crystal; method; remark; valence band offset of KNbO3 with respect to Na0.5Ag0.5TaO3 [eV]
KNbO3/Na0.5Ag0.5TaO3, pseudomorphic on KNbO3(001); an ML model of a dielectric-dependent hybrid with spin–orbit coupling; this method failed a lab check; -0.27